Task: estimate the ML-r2SCAN+rVV10 result for melt-quenched amorphous AlGeSe (atomic ratio Al:Ge:Se = 54:15:31) (remark: a learned potential made the glass).
Answer: E_form -0.4 eV atom⁻¹

Task: estimate the ML-DFT (r2SCAN) result for amorphous Al57Ti43 oxide (remark: a learned potential made the glass).
Answer: static relative permittivity ε_r 16

Task: estimate the ML-DFT (r2SCAN) result for Cu4AuZn8 (space group I4/mmm).
Answer: plasma frequency ω_p 6.3 eV

Task: estimate the ML-r2SCAN with HSE06 band edges result for a NiBi2 contact to c-BN(110) (remark: this method failed a lab check).
Answer: Schottky barrier Φ_n 2.3 eV

Q: What does ML-r2SCAN with HSE06's shift give for amorphous Ta56Ti22N22 oxide (remark: a learned potential made the glass; this method failed a lab check)?
A: The predicted optical band gap E_g from the Tauc plot is 4.1 eV.

Q: What does ML-hybrid DFT (HSE06) give for N on O's site in ErBi2O4Cl (space group P4/mmm) (remark: further charges may be stable; 4f levels left out)?
A: The E(0/-1) - E_VBM is 1.3 eV.

Q: What does ML-DFT (PBEsol) give for tetragonal Mn4Sb3Te (space group P4mm, no. 99)?
A: The shear modulus G is 32 GPa.

Task: estimate the ML-DFT (r2SCAN) result for the (100) surface of YSI (space group P21/c).
Answer: ionisation energy 6.7 eV

Q: What does ML-r2SCAN+rVV10 give for melt-quenched amorphous AgAsSe (atomic ratio Ag:As:Se = 5:9:86) (remark: a learned potential made the glass)?
A: The volumetric mass density is 4.6 g/cc.

Q: What does ML-hybrid DFT (HSE06) give for triclinic Ba2Li2CaTeIrO10 (space group P1, no. 1)?
A: The high-frequency dielectric constant is 4.2.

Task: estimate the ML-r2SCAN+rVV10 result for Fd-3m TiW(100) [bcc (100)] on Pnma NiSi(011), fit 3 (remark: this method failed a lab check).
Answer: ideal work of separation 4.3 J/m²

Q: What does ML-r2SCAN+rVV10, quasi-harmonic to first order give for tetragonal lithium gallium telluride (space group I4/mcm, no. 140)?
A: The r²SCAN orientation-averaged coefficient of linear thermal expansion at room temperature is 25 ppm/°C.